Estimated by a model fitted to DFT

monoclinic hafnium(IV) oxide, defect pair of vanadium at an interstitial site and a Nb substitutional on Hf by ML-DFT-HSE06 (remark: shallow levels aren't counted) → (3+/2+) thermodynamic transition level above the valence band edge 2.86 eV